| compound | space group | theory | lowest plasma frequency [eV] |
|---|---|---|---|
| Ga9Sn9Bi2Pt4 | P-3m1 | ML-r2SCAN meta-GGA | 2.8 |
| LaTiO | P4/nmm | ML-r2SCAN meta-GGA | 2.0 |
| Sc6Ag5 | Immm | ML-r2SCAN meta-GGA | 2.3 |
| SrPt5Ge2 | Immm | ML-r2SCAN meta-GGA | 3.2 |
| Y2IrZn8 | P4/m | ML-r2SCAN meta-GGA | 3.2 |
| Nb5Fe6Ni | Immm | ML-r2SCAN meta-GGA | 2.3 |
| Zr6PtIr5 | Immm | ML-r2SCAN meta-GGA | 4.2 |
| AlPdZn2 | I4/mmm | ML-r2SCAN meta-GGA | 6.1 |
| Sm5Ru2 | C2/c | ML-r2SCAN meta-GGA | 1.8 |
| UMn6Sn4 | P-6m2 | ML-r2SCAN meta-GGA | 2.1 |
| GaTiS2 | P-6m2 | ML-r2SCAN meta-GGA | 2.7 |
| Zn32CoAg7IrRh7 | R-3m | ML-r2SCAN meta-GGA | 3.2 |
| YScNiSn | Pmc2_1 | ML-r2SCAN meta-GGA | 1.4 |
| Mn3Fe5Co8B3S | P21/m | ML-r2SCAN meta-GGA | 2.4 |
| Ca3La2In14Pd14 | P-6m2 | ML-r2SCAN meta-GGA | 2.9 |
| Pd8AlSb2 | C2/m | ML-r2SCAN meta-GGA | 3.8 |
| Ni2AuZn3 | P4/mmm | ML-r2SCAN meta-GGA | 6.2 |
| ScHf3Rh2 | Pmc2_1 | ML-r2SCAN meta-GGA | 2.1 |
| Y8Fe2BiSb | C2/c | ML-r2SCAN meta-GGA | 1.1 |
| Sr2Sc5ZnSiSn3 | Cmm2 | ML-r2SCAN meta-GGA | 0.9 |
| Sr2RhN | P4/mmm | ML-r2SCAN+rVV10 | 2.3 |
| YSc36Ir2 | P2_1/m | ML-r2SCAN meta-GGA | 1.1 |
| Ca2LaMgZn3Ag7 | P1 | ML-r2SCAN meta-GGA | 3.8 |
| Rh3Pd5 | R-3m | ML-r2SCAN meta-GGA | 5.3 |
| V6FPd5 | Immm | ML-r2SCAN meta-GGA | 2.3 |
| Ba4SbB2 | I-42d | ML-r2SCAN+rVV10 | 1.0 |
| Hf4C3As | P6_3/mmc | ML-r2SCAN meta-GGA | 1.7 |
| Ca2Au4ZnAl3 | P-4m2 | ML-r2SCAN meta-GGA | 4.0 |
| La4Bi3SbRh4Cl4 | Imma | ML-r2SCAN meta-GGA | 0.6 |
| Hg2CdSe2 | R-3m | ML-r2SCAN meta-GGA | 1.7 |
| Cu7Au3La4 | Fmmm | ML-r2SCAN meta-GGA | 3.4 |
| CoNi3Be5 | Cmmm | ML-r2SCAN meta-GGA | 4.1 |